Estimated by a model fitted to DFT

gallium nitride, F incorporated on the N sublattice paired with a Cl interstitial defect; ML-predicted HSE06 hybrid DFT (remark: shallow levels aren't counted); (+1/+3) charge transition level above the VBM: 0.8 eV
h-boron nitride in #194, Li interstitial defect paired with a Mn interstitial defect; surrogate HSE06 hybrid DFT (remark: shallow levels aren't counted); (-1/0) charge transition level above the VBM: 5.4 eV
hafnon (hafnium silicate), Al incorporated on the Si sublattice paired with Mg incorporated on the Hf sublattice; estimated HSE06 hybrid DFT (remark: shallow levels aren't counted); (-3/-2) charge transition level above the VBM: 1.83 eV
zinc telluride, Hf incorporated on the Zn sublattice paired with P incorporated on the Te sublattice; ML-estimated HSE06 hybrid DFT (remark: shallow levels aren't counted); (-1/+1) charge transition level above the VBM: 1.79 eV
alpha-quartz germanium dioxide, In incorporated on the Ge sublattice paired with P incorporated on the Ge sublattice; ML-estimated HSE06 hybrid DFT (remark: shallow levels aren't counted); (0/+1) charge transition level above the VBM: 0.68 eV
4H-silicon carbide, Be incorporated on the Si sublattice paired with a Na interstitial defect; surrogate HSE06 hybrid DFT (remark: shallow levels aren't counted); (-1/0) charge transition level above the VBM: 0.55 eV
2H-WSe2 in P63/mmc, C on Se's site next to N on Se's site; ML-estimated HSE06 hybrid DFT (remark: shallow levels aren't counted); (-1/0) charge transition level above the VBM: 0.46 eV
gallium arsenide, O incorporated on the As sublattice paired with P incorporated on the Ga sublattice; ML-estimated HSE06 hybrid DFT (remark: shallow levels aren't counted); (-1/+1) charge transition level above the VBM: 1.21 eV
monoclinic ZrO2 in P21/c, Mn on Zr's site next to S on O's site; ML-predicted HSE06 hybrid DFT (remark: shallow levels aren't counted); (+5/+6) charge transition level above the VBM: 0.36 eV
zirconium silicate in #141, Ag incorporated on the Zr sublattice paired with Ti incorporated on the Zr sublattice; surrogate HSE06 hybrid DFT (remark: shallow levels aren't counted); (-1/0) charge transition level above the VBM: 0.7 eV
β-silicon nitride, Ti incorporated on the Si sublattice paired with Y incorporated on the Si sublattice; ML-HSE06 hybrid DFT (remark: shallow levels aren't counted); (-2/-1) charge transition level above the VBM: 4.27 eV
C-type yttrium oxide, Zn incorporated on the Y sublattice paired with a Co interstitial defect; ML-HSE06 hybrid DFT (remark: shallow levels aren't counted); (+2/+3) charge transition level above the VBM: 0.19 eV
magnesium oxide, C incorporated on the O sublattice paired with K incorporated on the Mg sublattice; surrogate HSE06 hybrid DFT (remark: shallow levels aren't counted); (-3/-2) charge transition level above the VBM: 4.95 eV
α-SnO in P4/nmm, C on Sn's site next to interstitial Mn; surrogate HSE06 hybrid DFT (remark: shallow levels aren't counted); (+2/+3) charge transition level above the VBM: 0.23 eV
anatase titanium dioxide in #141, Be incorporated on the Ti sublattice paired with Be incorporated on the Ti sublattice; ML-estimated HSE06 hybrid DFT (remark: shallow levels aren't counted); (-4/-2) charge transition level above the VBM: 1.62 eV
aluminum nitride, Fe incorporated on the Al sublattice paired with Sn incorporated on the Al sublattice; surrogate HSE06 hybrid DFT (remark: shallow levels aren't counted); (0/+1) charge transition level above the VBM: 2.75 eV
bixbyite indium oxide, Ga incorporated on the In sublattice paired with a Cu interstitial defect; estimated HSE06 hybrid DFT (remark: shallow levels aren't counted); (+2/+3) charge transition level above the VBM: 0.39 eV
diamond (carbon), Mg on a lattice site paired with a Li interstitial defect; surrogate HSE06 hybrid DFT (remark: shallow levels aren't counted); (0/+1) charge transition level above the VBM: 1.39 eV
molybdenite (molybdenum disulfide) in #194, As incorporated on the S sublattice paired with W incorporated on the Mo sublattice; estimated HSE06 hybrid DFT (remark: shallow levels aren't counted); (-1/0) charge transition level above the VBM: 0.41 eV
rhombohedral LaAlO3 in R-3c, Sc on La's site next to interstitial Mn; ML-predicted HSE06 hybrid DFT (remark: shallow levels aren't counted); (-1/0) charge transition level above the VBM: 4.91 eV
diamond cubic Si in Fd-3m, Pd on Si's site next to interstitial C; surrogate HSE06 hybrid DFT (remark: shallow levels aren't counted); (0/+1) charge transition level above the VBM: 0.18 eV
ordered Hf0.5Zr0.5O2 in #7, Fe incorporated on the Zr sublattice paired with In incorporated on the Hf sublattice, ordered alloy phase; surrogate HSE06 hybrid DFT (remark: shallow levels aren't counted); (-1/0) charge transition level above the VBM: 1.06 eV
zinc-blende ZnSe in F-43m, Ga on Zn's site next to P on Zn's site; ML-estimated HSE06 hybrid DFT (remark: shallow levels aren't counted); (0/+2) charge transition level above the VBM: 1.39 eV
theta-Al2O3 in C2/m, Sb on Al's site next to a vacancy of Al; surrogate HSE06 hybrid DFT (remark: shallow levels aren't counted); (+1/+2) charge transition level above the VBM: 0.21 eV
monoclinic hafnium oxide, Li incorporated on the Hf sublattice paired with Ti incorporated on the Hf sublattice; ML-HSE06 hybrid DFT (remark: shallow levels aren't counted); (-3/-1) charge transition level above the VBM: 1.75 eV
zinc oxide, Ge incorporated on the Zn sublattice paired with P incorporated on the Zn sublattice; estimated HSE06 hybrid DFT (remark: shallow levels aren't counted); (+1/+2) charge transition level above the VBM: 1.99 eV
low quartz (silica), P incorporated on the O sublattice paired with Se incorporated on the O sublattice; surrogate HSE06 hybrid DFT (remark: shallow levels aren't counted); (-1/0) charge transition level above the VBM: 4.25 eV
zinc-blende SiGe in F-43m, Nb on Si's site next to interstitial Li, an ordered alloy; ML-HSE06 hybrid DFT (remark: shallow levels aren't counted); (0/+1) charge transition level above the VBM: 0.59 eV
sinoite (disilicon dinitride oxide), Zr incorporated on the Si sublattice paired with a Cu interstitial defect; ML-predicted HSE06 hybrid DFT (remark: shallow levels aren't counted); (-1/+1) charge transition level above the VBM: 4.36 eV
indium phosphide, P vacancy paired with a Co interstitial defect; ML-HSE06 hybrid DFT (remark: shallow levels aren't counted); (0/+1) charge transition level above the VBM: 0.83 eV
rutile SnO2 in P42/mnm, Ga on Sn's site next to Mg on Sn's site; estimated HSE06 hybrid DFT (remark: shallow levels aren't counted); (-3/-2) charge transition level above the VBM: 2.02 eV
monoclinic gallium oxide, N incorporated on the O sublattice paired with Se incorporated on the O sublattice; estimated HSE06 hybrid DFT (remark: shallow levels aren't counted); (+2/+3) charge transition level above the VBM: 1.25 eV